Estimates, from a fitted model

Columns: ML-estimated formation enthalpy [eV atom⁻¹]; ML-estimated Young's modulus [GPa]; ML-estimated highest Raman-active frequency [cm-1]
Na1 S8 Ta3 -1.09, 54, 430
Na3AlMoN4 -0.70, 93, 950
Cs2NaPrCl6 -2.49, 26.5, 260
LiHCl2 -1.39, 22.9, 1500
Al2CuSO7 -2.31, 108, 1300
Pt5 Y8 -1.03, 66, 180
F4 H1 K1 N2 Zn4 -1.64, 78, 1300
B3 Cs9 F30 Fe4 -2.98, 28.8, 910
Ga2 H9 K2 Li1 -0.24, 22.7, 1800
Cs1 O6 Si2 Y1 (C2/c, No. 15) -3.29, 93, 1100
I1 Nd1 O1 (P4/nmm, No. 129) -2.98, 55, 460
Be3 S3 Sb2 Se3 -0.64, 47.2, 590
Au1 Br4 Cs1 -0.88, 12.3, 260
As4Se3 -0.09, 30.8, 280
Cl1 Ho21 Rb6 S34 -2.26, 71, 340
Ti0.5V0.5H1.5 -0.38, 171, 1300
P3 S2 -0.20, 18.0, 590
Ba1 Mg2 Ni1 O4 -2.53, 141, 710
Ce1 N2 (I4/mmm, No. 139) -1.32, 213, 890
caesium tungstate -2.35, 22.9, 910
F4 Rb1 Sc1 -3.88, 70, 520
Rh4 Y3 -0.76, 99, 220
Co2 Rh1 -0.01, 244, 250
nickel(II) hydride 0.01, 158, 1200